Machine-learning estimates, not calculations

| compound | functional | work of separation [J/m²] |
|---|---|---|
| RbO(011) [Immm] with an YNiSb(110) [F-43m] overlayer | ML-estimated r2SCAN+rVV10 | 0.71 |
| YSi(001) [Cmcm] with a TiC(100) [Fm-3m] overlayer | ML-estimated r2SCAN+rVV10 | 1.97 |